ML-r2SCAN and r2SCAN+rVV10 gives SnBi3As7Se16 (P-3m1) a static dielectric constant of 148.